Q: What does ML-r²SCAN give for Co5SiNi45Te2P [#99]?
A: The ε_2 at 3 eV excluding the intraband (Drude) term is 12.

Task: estimate the ML-r²SCAN result for ZnLi3 [#59].
Answer: ε_2 at 2 eV excluding the intraband (Drude) term 2.7

Q: What does ML-r²SCAN+rVV10 with HSE06 band edges give for AlB2-type YSi2(10-11)/tetragonal BaZrN2(001) (remark: this method failed a lab check)?
A: The φ_Bp is 1.6 eV.

Task: estimate the ML-HSE result for PbMnCs4Se4 [#14].
Answer: predicted fundamental gap including spin–orbit effects 2.3 eV

Task: estimate the ML-r²SCAN+U result for ordered Ga0.5In0.5O2 [#151].
Answer: predicted volume deformation potential of the band gap a_V -6.5 eV

Task: estimate the ML-r²SCAN result for Ga4Pt3IrY2 [#115].
Answer: density of states at the Fermi level with spin-orbit coupling 0.52 per eV per atom

Task: estimate the ML-r²SCAN result for Mg6Zr5Al4Ni2 [P-6].
Answer: spectral reflectance R(λ) at 633 nm 58 %

Q: What does ML-r²SCAN give for Hf2FeSi5Pt4 [#143]?
A: The predicted fundamental gap including spin–orbit effects is 0.0 eV.

Q: What does ML-r²SCAN+rVV10 give for Tl2SnTeS2 [Cmcm]?
A: The frequency of the highest longitudinal optical (LO) mode at the Γ point is 351 1/cm.

Task: estimate the ML-r²SCAN result for Ge2Ni2Ga [#71].
Answer: average volume per atom 14 Å3/atom

Task: estimate the ML-r²SCAN result for Cr4MoHf [#216].
Answer: ε_2 at 2 eV excluding the intraband (Drude) term 48

Task: estimate the ML-r²SCAN result for Nb3HfIn3Ba5O18 [#12].
Answer: predicted volume deformation potential of the band gap a_V 2.0 eV

Q: What does ML-r²SCAN+U+rVV10 give for Ti2O5 [Pmmn]?
A: The c-axis hole effective mass is 6 mₑ.

Q: What does ML-r²SCAN+rVV10 give for Rb15Ga(BF4)I12Cl3 [R3m]?
A: The average volume per atom is 39 Å3/atom.

Task: estimate the ML-r²SCAN result for the (0001) MoCuO2 surface [#166].
Answer: direction-averaged surface stress (tensile positive) 0.4 N/m

Task: estimate the ML-r²SCAN+rVV10 result for C13H14O3 [#2] (absolute temperature 300 K).
Answer: lattice thermal diffusivity 1.0 mm²/s